Predictions of a model fitted to DFT (not first-principles results)

crystal	space group	system	functional	remark	energy of defect formation with the Fermi level at the gap centre [eV]
La2Zn3GaCuGe2P8	Pc	interstitial P, in the growth that favours it most	ML-r2SCAN+rVV10 with HSE06 band edges	further charges may be stable	2.2
AuGeAs	C2, no. 5	Si_As defect, in the growth that favours it most	ML-r2SCAN with HSE06 band edges	further charges may be stable	0.5
ErCrO₄(OH)	P2₁/c, no. 14	V_H defect, in the growth that favours it most	ML-r2SCAN+rVV10 with HSE06 band edges	further charges may be stable	1.6
Ga₈SbAs₇	F4̄3m, no. 216	Sr_As defect, in the growth that favours it most	ML-r2SCAN with HSE06 band edges	further charges may be stable	3.2
SrCaP₂	P6̄2m, no. 189	Biᵢ defect, in the growth that favours it most	ML-r2SCAN+rVV10 with HSE06 band edges	further charges may be stable	3.0
InAl₂Sb₃	P6₃mc, no. 186	Alᵢ defect, in the growth that favours it most	ML-r2SCAN with HSE06 band edges	further charges may be stable	2.5
Ag₃Cu₃P₂Se₈	P3m1, no. 156	V_Ag defect, in the growth that favours it most	ML-r2SCAN with HSE06 band edges	further charges may be stable	-0.3
CaMgBiF	P4/nmm, no. 129	Bi_F defect, in the growth that favours it most	ML-r2SCAN+rVV10 with HSE06 band edges	further charges may be stable	3.6